ML-r²SCAN predicts that Si6PtCu5 (space group Cmmm) has an ε″ (interband, 1 eV) of 38.3.

ML-r²SCAN predicts that Hf1 O7 Ta2 (space group P6_3) has an electron polaron binding energy of 234 meV.